These calculated values have been blurred a little, so none is exact

formula & space group & case & functional & remark & result \\
\hline
corundum (Al2O3) & - & F_{O}–Y_{Al} & approximate HSE06 hybrid DFT & - & complex binding energy (positive = bound) for F_{O}[-1] + Y_{Al}[0] -> (F_{O}–Y_{Al})[-1] 1.26 eV \\
wurtzite ZnO & P63mc & Al on Zn's site next to Na on Zn's site & approximate HSE06 hybrid DFT & a level of Na_Zn may be missing & complex binding energy (positive = bound) for neutral pair from neutral constituents 3.35 eV \\
monoclinic HfO2 & P21/c & vacancy of O next to a vacancy of O & approximate HSE06 hybrid DFT & - & complex binding energy (positive = bound) for neutral pair from neutral constituents -0.01 eV \\
InGaZnO4 & P2/m & Li on Zn's site next to Zn on Ga's site, an ordered alloy & approximate HSE06 hybrid DFT & - & complex binding energy (positive = bound) for neutral pair from neutral constituents 0.04 eV \\
α-quartz SiO2 & - & Sn_{Si}–K_{i} & approximate HSE06 hybrid DFT & the host may rearrange around Sn_Si–K_i(0) & complex binding energy (positive = bound) for neutral pair from neutral constituents 2.68 eV \\
HfZrO4 & Pc & Al_{Hf}–N_{O}, alloy in an ordered configuration & approximate HSE06 hybrid DFT & Al_Hf–N_O(+4) has rearranged away from the named sites; the host may rearrange around N_O(+5); N_O(+5) may not be converged & complex binding energy (positive = bound) for Al_{Hf}[-1] + N_{O}[+5] -> (Al_{Hf}–N_{O})[+4] 3.05 eV \\
alpha-quartz GeO2 & P3_121 & N_{O}–V_{O} & approximate HSE06 hybrid DFT & N_O–v_O(0) has rearranged away from the named sites & complex binding energy (positive = bound) for N_{O}[0] + V_{O}[0] -> (N_{O}–V_{O})[0] 1.09 eV \\
cubic GaAs & - & Mg_{Ga}–V_{Ga} & approximate HSE06 hybrid DFT & Mg_Ga–v_Ga can rearrange into a lower defect; v_Ga can rearrange into a lower defect & complex binding energy (positive = bound) for Mg_{Ga}[-1] + V_{Ga}[-2] -> (Mg_{Ga}–V_{Ga})[-3] 0.03 eV \\
bixbyite In2O3 & Ia-3 & Ge_{In}–Sn_{In} & approximate HSE06 hybrid DFT & - & complex binding energy (positive = bound) for neutral pair from neutral constituents -0.5 eV \\
alpha-BeO & - & V_{Be}–H_{i} & approximate HSE06 hybrid DFT & - & complex binding energy (positive = bound) for V_{Be}[-2] + H_{i}[-1] -> (V_{Be}–H_{i})[-3] -0.86 eV \\
alpha-GaN & - & O_{N}–V_{Ga} & approximate HSE06 hybrid DFT & - & complex binding energy (positive = bound) for Fermi energy at mid-gap 1.91 eV \\
HfSiO4 & I41/amd & F on O's site next to Ti on Hf's site & approximate HSE06 hybrid DFT & some electrons of F_O–Ti_Hf(-4) may be the host's own; the host may rearrange around F_O(-1) & complex binding energy (positive = bound) for F_{O}[-1] + Ti_{Hf}[-2] + e⁻ -> (F_{O}–Ti_{Hf})[-4] -0.62 eV \\
4H-SiC & P63mc & Ti on Si's site next to a vacancy of Si & approximate HSE06 hybrid DFT & Ti_Si–v_Si(+1) can rearrange into a lower defect; Ti_Si–v_Si can rearrange into a lower defect; v_Si can rearrange into a lower defect & complex binding energy (positive = bound) for Ti_{Si}[0] + V_{Si}[0] + h⁺ -> (Ti_{Si}–V_{Si})[+1] 0 eV \\
baddeleyite (ZrO2) & - & Nb_{Zr}–Si_{Zr} & approximate HSE06 hybrid DFT & some electrons of Nb_Zr–Si_Zr(-2) may be the host's own & complex binding energy (positive = bound) for Nb_{Zr}[-1] + Si_{Zr}[-1] -> (Nb_{Zr}–Si_{Zr})[-2] -0.2 eV \\
CaF2 & Fm-3m & V_{Ca}–F_{i} & approximate HSE06 hybrid DFT & v_Ca–F_i(-3) may not be converged & complex binding energy (positive = bound) for V_{Ca}[-2] + F_{i}[-1] -> (V_{Ca}–F_{i})[-3] -0.91 eV \\
C & Fd-3m & Ge_{C}–C_{i} & approximate HSE06 hybrid DFT & - & complex binding energy (positive = bound) for Ge_{C}[0] + C_{i}[+1] -> (Ge_{C}–C_{i})[+1] 1.47 eV \\